CaAgScTe2S (Cmcm) by ML-r²SCAN (remark: without LO-TO splitting) -> highest zone-center phonon 269 cm-1